* CaLaNi4(110) surface (F-43m, #216): ML-RPBE RPBE adsorption energy of S -2.82 eV
* AsNaS2Sc2(10-17) surface (R3m, #160): ML-r2SCAN meta-GGA surface formation energy 0.65 J/m2
* amorphous Hf59Al23La18 oxide: ML-r2SCAN with HSE06's shift (remark: a learned potential made the glass; this method failed a lab check) predicted Tauc gap 5.63 eV
* Sc5Sn3/Ge(110) Schottky junction: ML-r2SCAN meta-GGA interfacial energy -0.58 J/m2
* As4CdSi2Zn (I-4, #82): ML-r2SCAN+rVV10 bulk modulus B 75 GPa
* Ca2GaRh8Sc8(010) surface (C2/m, #12): ML-r2SCAN meta-GGA surface formation energy 1.27 J/m2
* Ca3O10Sc4Sr (P-1, #2): ML-r2SCAN meta-GGA clamped-ion permittivity ε_∞ computed with the r2SCAN functional 3.99
* amorphous Si43Te57: ML-r2SCAN+rVV10 (remark: a learned potential made the glass) mass density 4.18 g cm⁻³
* Tl(0001)/CaF2(110) (fluorite structure): ML-r2SCAN+rVV10 with HSE06 band edges n-type Schottky barrier 3.91 eV
* CdTe4Y2 (Fd-3m, #227): ML-r2SCAN, quasi-harmonic to first order direction-averaged linear expansion coefficient α_L(300 K) computed with the r2SCAN functional 7.8 10⁻⁶/K
* film of crystalline RuTi on a-HfSiO4: ML-r2SCAN meta-GGA (remark: a learned potential made the glass; this method failed a lab check) effective work function (EWF) 4.23 eV
* CaPtSn (P-62m, #189): ML-r2SCAN meta-GGA intrinsic resistivity at 300 K 29.5 uOhm cm
* Si–As glass (56 at.% Si and 44 at.% As): ML-r2SCAN+rVV10 (remark: a learned potential made the glass) mass density 3.76 g cm⁻³
* SnV2I6 (R3m): ML-r2SCAN+rVV10 hole effective mass 3.9 m_e
* Al4Cr3O24P6 (Pc, #7): ML-r2SCAN+U, with HSE06's ε∞ static dielectric constant κ 6.6
* AlS6Si2Y (I4/mcm, #140): ML-r2SCAN meta-GGA modulus of rigidity (G) 19.7 GPa